A fitted model's guesses for materials that may not exist (not calculations).

Within ML-r²SCAN, amorphous Y85Bi15 oxide (remark: a learned potential made the glass) is found to have a static dielectric constant of 19.9. Within ML-r²SCAN, orthorhombic Nb3NiB7 in No. 63 is found to have a bulk modulus of 286 GPa. Within ML-r2SCAN+rVV10, bilayer CaCu3Cl2(OH)6 (remark: this method failed a lab check) is found to have a work of separation of 0.730 J/m². Within ML-HSE, a magnesium-for-gallium substitution in monoclinic ordered Ga0.25Al0.75N in No. 8 (remark: further charges may be stable) is found to have a transition level above valence band (0/-1) of 0.63 eV. Within ML-r²SCAN, tetragonal Zr4TaNb4FeBi4 in No. 100 is found to have a predicted band gap of 0.00 eV. Within an ML model of the study of a defect (r2SCAN, against HSE06's band edges), a chlorine-for-oxygen substitution in monoclinic La2W2O9 in No. 14 (remark: further charges may be stable) is found to have a defect's formation energy in mid-gap, under the growth that favours it of 0.37 eV. Within ML-r2SCAN+rVV10, tetragonal silver aluminum telluride in No. 115 (remark: without LO-TO splitting) is found to have a top optical phonon of 341 cm-1. Co (0001) on top of SiC (10−10) (4H structure) was studied in ML-r2SCAN+rVV10 with HSE06 band edges, where its electron barrier equals 1.64 eV.